Output of a DFT surrogate for possibly hypothetical materials.

C₉H₁₅CoRhO₇P₂ (space group Cc, no. 9) / ML-HSE06 hybrid DFT / predicted band-gap energy 3.58 eV
B1 Ba3 O3 P1 (space group P6₃/mmc, no. 194) / ML-r2SCAN meta-GGA / formation enthalpy -2.53 eV per atom
amorphous Sb75Li25 oxide / ML-r²SCAN+rVV10 (remark: a learned potential made the glass) / Young's modulus 80 GPa
ordered Hg<sub>0.5</sub>Cd<sub>0.5</sub>S (space group Pmn2<sub>1</sub>), Sc substitutional on Hg / ML-r²SCAN+rVV10 with HSE06 band edges (remark: further charges may be stable) / E(+1/0) - E_VBM 1.20 eV
ZnₓCd₁₋ₓSe (x = 0.4375)/InAs interface on InP(110) / ML-HSE06 with spin–orbit coupling (remark: this method failed a lab check) / conduction band offset E_c(InAs) − E_c(Zn₀.₄₃₇₅Cd₀.₅₆₂₅Se) -0.31 eV
Hf4 Pt5 S20 Sn1 (space group C2/m, no. 12), T/K = 300 / ML-r2SCAN meta-GGA / lattice thermal conductivity κ_l in the absence of isotopic disorder 14.4 W/mK
Mg3 Sn1 Y12 (space group P4/mmm, no. 123) / ML-r2SCAN meta-GGA / shear elastic modulus 26.3 GPa
Ba1 Ge1 S4 Sr1 (space group P2₁/m, no. 11) / ML-r²SCAN+rVV10 / effective mass of a hole (m*_h) 0.88 m_e